Approximate values from a learned model for possibly hypothetical materials

* CdZn11Ti24O60 in Imm2: ML-r²SCAN hole effective mass 4.7 mₑ
* Sc11RhW12O48 in P2/m: ML-r²SCAN+U hole effective mass 5.5 mₑ
* Sr2GeF8 in C2/m: ML-r²SCAN hole effective mass 7.3 mₑ
* HoPSe3 in Pnma: ML-r²SCAN+U hole effective mass 1.01 mₑ
* CoSnWO6 in P-31c: ML-r²SCAN+U hole effective mass 5.9 mₑ
* Dy(CN2)F in Cmcm: ML-r²SCAN hole effective mass 0.92 mₑ
* Mg3Al6Ga2WN12 in P2_1/c: ML-HSE06 with spin-orbit coupling where it matters, averaged at 300 K, over all directions average hole effective mass (HSE06) 2.21 mₑ
* SrICl in Pnma: ML-r²SCAN+rVV10 hole effective mass 1.54 mₑ
* RbSiAsS4 in P2_1/m: ML-r²SCAN+rVV10 hole effective mass 1.97 mₑ
* Sr4AgSb2Au in Fm-3m: ML-r²SCAN+rVV10 hole effective mass 0.245 mₑ
* Cs2CeLu6Pb4S16 in I-4: ML-r²SCAN+rVV10 hole effective mass 1.63 mₑ
* Mg2NbNi3Sb3 in Cc: ML-r²SCAN hole effective mass 0.81 mₑ
* LiLaSeS in R3m: ML-r²SCAN hole effective mass 1.34 mₑ
* ordered Na2Cd0.5Zn0.5Si2O6 in C2: ML-r²SCAN hole effective mass 5.9 mₑ
* Sr2Ca2SnSb4 in R-3: ML-r²SCAN+rVV10 hole effective mass 0.48 mₑ
* K2SnI6 in I4/m: ML-r²SCAN hole effective mass 1.18 mₑ
* Ag2Hg2SiS5 in P-4: ML-r²SCAN hole effective mass 1.19 mₑ
* C12H17Cl2NO4 in P-1: ML-r²SCAN+rVV10 hole effective mass 11.2 mₑ
* BaBe2Ge2O7 in Pmn2_1: ML-r²SCAN hole effective mass 6.2 mₑ
* H2TeCl6 in C2/c: ML-r²SCAN+rVV10 hole effective mass 3.5 mₑ
* Ta2NbO8 in C2/m: ML-r²SCAN hole effective mass 3.23 mₑ
* K3LiTl2Br6 in C2/m: ML-r²SCAN+rVV10 hole effective mass 2.35 mₑ
* RbU(SO4)2 in P6_3/mmc: ML-r²SCAN+U hole effective mass 36 mₑ
* FrNaAm2Ti2O8 in P2_1: ML-r²SCAN+rVV10, without spin-orbit coupling, averaged at 300 K, over all directions average effective mass of holes 17.1 mₑ